Machine-learning estimates, not calculations

| Crystal | Method | Remark | Work of separation [J m⁻²] |
|---|---|---|---|
| YPd₃ (111)/hexagonal NbN (101̄0) interface | ML-r2SCAN+rVV10 | - | 2.26 |
| Ibam V6Si5(011) on Pm-3m TiRu(110) | ML-r2SCAN+rVV10 | - | 3.99 |
| GaAs (110)/BaZnO₂ (011̄2) interface | ML-r2SCAN+rVV10 | - | 1.26 |
| IrO₂ (110)/Cu₂CdSiTe₄ (001) interface | ML-r2SCAN+rVV10 | this method failed a lab check: work of separation | 0.99 |
| HoTl (111)/RbLaSe₂ (0001) interface | ML-r2SCAN+rVV10 | this method failed a lab check: work of separation | 0.54 |
| Immm Nb3B4(001) on Fm-3m Al(111) | ML-r2SCAN+rVV10 | - | 3.61 |
| CdAs₂O₆ (101̄0)/ZnO₂H₂ (101) interface | ML-r2SCAN+rVV10 | - | 0.97 |
| Ga (010) deposited on orthorhombic perovskite-type LaInO₃ (001) | ML-r2SCAN+rVV10 | this method failed a lab check: a work of adhesion's change between two substrates | 1.41 |
| I-42d CuPN2(101) on Fm-3m RbCl(100) | ML-r2SCAN+rVV10 | - | 0.82 |
| YNi₂ (111)/V (100) interface | ML-r2SCAN+rVV10 | - | 3.39 |
| LaMg (100)/InAs (110) interface | ML-r2SCAN+rVV10 | this method failed a lab check: work of separation | 1.98 |
| Im-3m Cr(110) on Pnnm CaBr2(010) | ML-r2SCAN+rVV10 | this method failed a lab check: work of separation | 0.74 |